Estimates, from a fitted model

# ML-estimated electronic permittivity; ML-estimated volume per atom [Å³]; ML-estimated energy gap [eV]; ML-estimated shear modulus [gigapascals]; ML-estimated Debye temperature [K]
Be2Nd2O5: 4.08, 10.9, 5.60, 85, 510
Nb$_{2}$NiS$_{5}$: 22.7, 18.3, 0.28, 30.5, 300
Ag$_{2}$Bi$_{2}$CdSe$_{5}$: 15.6, 25, 0.63, 18.1, 169
Nd5CuB3O13: 3.71, 12.4, 2.80, 51, 412
Ba3B3N5: 3.86, 17.5, 3.24, 23.2, 271
Cs2N2O4 [P21/c]: 2.26, 21, 3.52, 6.1, 155
Cd$_{5}$Li$_{3}$Sb$_{5}$Sr: 13.2, 26, 0.45, 21.6, 211
La$_{0.8}$MnDy$_{0.2}$AsO: 8.1, 18.9, 0.93, 37.9, 282